Estimates for ideal, clean interfaces

At the ML-predicted r2SCAN+rVV10 level, I41/amd Mo2N(001) on Pm-3m Ti3AlC(111) shows a work of interfacial separation of 4.06 J/m^2.
According to ML-predicted r2SCAN+rVV10, I4/mmm ZrAl3(001) on Pnma NiGe(011) has a work of interfacial separation of 2.5 J/m^2.
According to ML-predicted r2SCAN+rVV10, Pnma Pd3B(110) grown on I4/mmm tungsten disilicide (001) has a work of interfacial separation of 3.8 J/m^2.
At the ML-predicted r2SCAN+rVV10 level, Im-3m Na(100) on Pnma Nb2C(201) shows a work of interfacial separation of 1.29 J/m^2.
At the ML-predicted r2SCAN+rVV10 level, AgMg(110)/iridium oxide (110) (rutile structure) (remark: this method has passed no lab check, and failed one on pairs that react) shows a work of separation (WoS) of 3.11 J/m^2.
According to ML-predicted r2SCAN+rVV10, Pm-3n Nb3Ge(100) on Fm-3m KBr(100) (remark: this method failed a lab check: work of separation) has a work of interfacial separation of 0.57 J/m^2.
According to ML-predicted r2SCAN+rVV10, Cmcm Zr3AlN(001) on I4/mcm Ta5Si3(211) has a work of interfacial separation of 3.47 J/m^2.
According to ML-predicted r2SCAN+rVV10, F-43m indium arsenide (110) grown on P-3m1 MgAl2C2(0001) has a work of interfacial separation of 0.76 J/m^2.
At the ML-predicted r2SCAN+rVV10 level, R-3m KDyS2(10-14) grown on Fd-3m germanium(110) shows a work of interfacial separation of 0.62 J/m^2.
According to ML-predicted r2SCAN+rVV10, C2/c Pd5B2(100) on R-3m B6As(10-11) (remark: this method failed a lab check: work of separation) has a work of interfacial separation of 3.1 J/m^2.
At the ML-predicted r2SCAN+rVV10 level, Pnma Pt2Ge3(100) on C2/m MgV2O6(001) (remark: this method failed a lab check: work of separation) shows a work of interfacial separation of 0.72 J/m^2.
According to ML-predicted r2SCAN+rVV10, bismuth(0001)/yttrium orthovanadate (110) (zircon structure) (remark: this method failed a lab check: a work of adhesion's change between two substrates) has a work of separation (WoS) of 0.29 J/m^2.
At the ML-predicted r2SCAN+rVV10 level, P-62m Pd2Si(11-21) on P63/mmc Ti(10-10) shows a work of interfacial separation of 4.18 J/m^2.
At the ML-predicted r2SCAN+rVV10 level, Pm-3m NbRh3(100) grown on P63/mmc cobalt(0001) shows a work of interfacial separation of 4.85 J/m^2.
At the ML-predicted r2SCAN+rVV10 level, R-3m NaInSe2(10-14) grown on Fm-3m sodium fluoride (100) shows a work of interfacial separation of 0.31 J/m^2.
According to ML-predicted r2SCAN+rVV10, Pm-3m HfRu(111) grown on I4/mmm Sr2ZnN2(001) (remark: this method failed a lab check: work of separation) has a work of interfacial separation of 2.21 J/m^2.
According to ML-predicted r2SCAN+rVV10, Fm-3m Co2MnGa(100) grown on Pnma titanium monoboride (210) has a work of interfacial separation of 4.65 J/m^2.
According to ML-predicted r2SCAN+rVV10, I-42m copper zinc germanium selenide (001) grown on F-43m gallium phosphide (110) has a work of interfacial separation of 0.58 J/m^2.
At the ML-predicted r2SCAN+rVV10 level, R-3m CaCN2(01-12) on P42/ncm AuBr(001) shows a work of interfacial separation of 0.26 J/m^2.
At the ML-predicted r2SCAN+rVV10 level, P63/mmc Co(10-10) on P-6m2 WN(10-10) shows a work of interfacial separation of 2.67 J/m^2.
At the ML-predicted r2SCAN+rVV10 level, R-3m Sr3P2O8(0001) grown on Pnma barium disilicate (100) shows a work of interfacial separation of 0.83 J/m^2.
At the ML-predicted r2SCAN+rVV10 level, P-3m1 Ge2As2Te5(0001) grown on I41/amd terbium phosphate (100) shows a work of interfacial separation of 0.3 J/m^2.
At the ML-predicted r2SCAN+rVV10 level, Tl(0001) on Ti-ended Ti2SnC(0001) (211 MAX structure) (remark: this method has passed no lab check, and failed one on pairs that react) shows a work of separation (WoS) of 2.32 J/m^2.
At the ML-predicted r2SCAN+rVV10 level, Pnma IrGe(011) grown on I41/a barium molybdate (101) (remark: this method failed a lab check: work of separation) shows a work of interfacial separation of 0.64 J/m^2.
At the ML-predicted r2SCAN+rVV10 level, indium(101)/carbon(001) (diamond structure) (remark: this method failed its lab check) shows a work of separation (WoS) of 1.62 J/m^2.
According to ML-predicted r2SCAN+rVV10, Pm-3m HfIr3(100) grown on P63/mmc PtSb(10-10) has a work of interfacial separation of 2.99 J/m^2.
According to ML-predicted r2SCAN+rVV10, Pt(001) on SiO2(100) (rutile structure) (remark: this method failed a lab check: a work of adhesion's change between two substrates) has a work of separation (WoS) of 0.37 J/m^2.
At the ML-predicted r2SCAN+rVV10 level, Pm-3m YbHg(100) on P63mc CdSe(11-20) (remark: this method failed a lab check: work of separation) shows a work of interfacial separation of 1.85 J/m^2.
At the ML-predicted r2SCAN+rVV10 level, Imma Ca3GeO(121) on P-3m1 MgBr2(0001) shows a work of interfacial separation of 0.4 J/m^2.
According to ML-predicted r2SCAN+rVV10, Pm-3m TiTc(110) grown on Pm-3m SrHg(110) has a work of interfacial separation of 2.1 J/m^2.
According to ML-predicted r2SCAN+rVV10, Li(110) on YF3(001) (β-YF3 structure) (remark: this method failed a lab check: a work of adhesion's change between two substrates) has a work of separation (WoS) of 1.18 J/m^2.
According to ML-predicted r2SCAN+rVV10, Pbcn aluminum tantalate (010) grown on Pnma thorium diselenide (100) has a work of interfacial separation of 0.36 J/m^2.